Estimates, from a fitted model

ML-estimated energy gap [electron volts]:
Nd1.6Bi0.4S3 = 1.62
Pr4Ti(SO)4 = 1.20
Co2.68Sr0.3O4 = 0.85
BaCa9Al9HN16 = 3.68
Co0.95Hf0.05Cl2 (R-3m, no. 166) = 3.81
Zr0.94Cr0.06Br4 = 2.54
Mg2Ge0.89Si0.11 = 0.70
H2Zr6O13 = 5.08